{"compound": "SnO2", "space_group": "P4_2/mnm", "system": "oxygen vacancy hopping, ion charge: -2, path: the easiest", "method": "ML-r²SCAN on a learned potential's paths", "Em [eV]": 1.4}
{"compound": "O4H12AgPAs5", "space_group": "Cc", "system": "Ag migration by the vacancy mechanism, charge: 1, path: the easiest", "method": "ML-HSE06 on a learned potential's paths", "Em [eV]": 0.5}
{"compound": "Na2TaNbO6", "space_group": "R3", "system": "sodium vacancy hopping, ion charge: 1, path: the easiest", "method": "ML-r²SCAN on a learned potential's paths", "Em [eV]": 1.0}
{"compound": "LuTe", "space_group": "P6_3/mmc", "system": "lutetium vacancy hopping, path: the easiest", "method": "ML-r²SCAN on a learned potential's paths", "Em [eV]": 1.6}
{"compound": "MnS", "space_group": "Ibam", "system": "sulfur diffusing interstitially, path: the easiest", "method": "ML-r²SCAN+rVV10 on a learned potential's paths", "Em [eV]": 0.6}
{"compound": "PbMgO3", "space_group": "P4mm", "system": "lead vacancy hopping, ion charge: 2, path: the easiest", "method": "ML-r²SCAN on a learned potential's paths", "Em [eV]": 1.9}
{"compound": "Cu2P2O7", "space_group": "C2/c", "system": "O migration by the interstitial mechanism, charge: -2, path: the easiest", "method": "ML-r²SCAN on a learned potential's paths", "Em [eV]": 0.8}
{"compound": "C4H7O2N", "space_group": "P2_1", "system": "oxygen vacancy hopping, ion charge: -2, path: the easiest", "method": "ML-r²SCAN on a learned potential's paths", "Em [eV]": 1.1}
{"compound": "Ag2NiTi2S6", "space_group": "P-31m", "system": "Ni migration by the interstitial mechanism, charge: 1, path: the easiest", "method": "ML-HSE06 on a learned potential's paths", "Em [eV]": 0.8}
{"compound": "Na2GeSe3", "space_group": "Imm2", "system": "Na migration by the vacancy mechanism, path: the easiest", "method": "ML-r²SCAN on a learned potential's paths", "Em [eV]": 0.2}
{"compound": "Be4SeSO2", "space_group": "C2/c", "system": "sulfur diffusing interstitially, path: the easiest", "method": "ML-HSE06 on a learned potential's paths", "Em [eV]": 0.5}
{"compound": "Sc5B6", "space_group": "Cmmm", "system": "boron vacancy hopping, path: the easiest", "method": "ML-r²SCAN on a learned potential's paths", "Em [eV]": 1.8}
{"compound": "Ag2FeSnO4", "space_group": "I-42m", "system": "silver vacancy hopping, ion charge: 1, path: the easiest", "method": "ML-r²SCAN on a learned potential's paths", "Em [eV]": 0.3}
{"compound": "Sr2Bi3", "space_group": "Immm", "system": "Bi migration by the vacancy mechanism, path: the easiest", "method": "ML-r²SCAN+rVV10 on a learned potential's paths", "Em [eV]": 0.3}
{"compound": "CaBe5P4", "space_group": "P6_3mc", "system": "calcium vacancy hopping, ion charge: 2, path: the easiest", "method": "ML-HSE06 on a learned potential's paths", "Em [eV]": 1.3}
{"compound": "ScSi2", "space_group": "Fddd", "system": "silicon vacancy hopping, path: the easiest", "method": "ML-r²SCAN on a learned potential's paths", "Em [eV]": 0.3}
{"compound": "ZnCaV2O7", "space_group": "Pnma", "system": "Ca migration by the vacancy mechanism, charge: 2, path: the easiest", "method": "ML-HSE06 on a learned potential's paths", "Em [eV]": 1.4}
{"compound": "HgZnTe2", "space_group": "P-4m2", "system": "tellurium diffusing interstitially, path: the easiest", "method": "ML-HSE06 on a learned potential's paths", "Em [eV]": 0.2}
{"compound": "Lu7ScO12", "space_group": "C2/c", "system": "O migration by the vacancy mechanism, charge: -2, path: the easiest", "method": "ML-r²SCAN on a learned potential's paths", "Em [eV]": 1.1}
{"compound": "ScN", "space_group": "Fm-3m", "system": "nitrogen vacancy hopping, ion charge: 2, path: the easiest", "method": "ML-r²SCAN on a learned potential's paths", "Em [eV]": 3.5}
{"compound": "GeMn2S4", "space_group": "R-3m", "system": "germanium vacancy hopping, ion charge: 2, path: the easiest", "method": "ML-HSE06 on a learned potential's paths", "Em [eV]": 1.0}
{"compound": "Nb2Ru5GaB2", "space_group": "P4/mbm", "system": "ruthenium diffusing interstitially, path: the easiest", "method": "ML-r²SCAN on a learned potential's paths", "Em [eV]": 0.4}
{"compound": "La5Ta2O12", "space_group": "C2/m", "system": "lanthanum diffusing interstitially, ion charge: 3, path: the easiest", "method": "ML-HSE06 on a learned potential's paths", "Em [eV]": 2.1}
{"compound": "CdF2", "space_group": "P4_2/mnm", "system": "cadmium vacancy hopping, ion charge: 2, path: the easiest", "method": "ML-r²SCAN on a learned potential's paths", "Em [eV]": 0.9}
{"compound": "ZrRhAs", "space_group": "F-43m", "system": "arsenic diffusing interstitially, ion charge: 2, path: the easiest", "method": "ML-r²SCAN on a learned potential's paths", "Em [eV]": 1.2}
{"compound": "Zr8N5", "space_group": "R-3m", "system": "Zr migration by the vacancy mechanism, path: the easiest", "method": "ML-r²SCAN on a learned potential's paths", "Em [eV]": 2.6}
{"compound": "Y4N3P", "space_group": "P-43m", "system": "yttrium vacancy hopping, ion charge: 3, path: the easiest", "method": "ML-HSE06 on a learned potential's paths", "Em [eV]": 1.7}
{"compound": "LaCeO2Br2", "space_group": "P4mm", "system": "oxygen vacancy hopping, ion charge: -2, path: the easiest", "method": "ML-r²SCAN on a learned potential's paths", "Em [eV]": 1.0}
{"compound": "TlTaO3", "space_group": "P4_12_12", "system": "thallium vacancy hopping, ion charge: -1, path: the easiest", "method": "ML-r²SCAN on a learned potential's paths", "Em [eV]": 1.0}
{"compound": "Sr2MgTe3", "space_group": "Pnma", "system": "magnesium diffusing interstitially, ion charge: 2, path: the easiest", "method": "ML-HSE06 on a learned potential's paths", "Em [eV]": 0.5}
{"compound": "hydroxyl topaz (Al2SiO4(OH)2)", "space_group": "Pna2_1", "system": "hydrogen vacancy hopping, ion charge: 2, path: the easiest", "method": "ML-HSE06 on a learned potential's paths", "Em [eV]": 1.0}
{"compound": "HfO2", "space_group": "P21/c", "system": "O migration by the vacancy mechanism, charge: -2, path: the easiest", "method": "ML-r²SCAN on a learned potential's paths", "Em [eV]": 0.8}